# Neural-network predictions for known or invented materials (not first-principles results)

ML-r2SCAN meta-GGA run on Cu4ScSi2 (No. 136) finished: minimum plasma frequency = 3.9 eV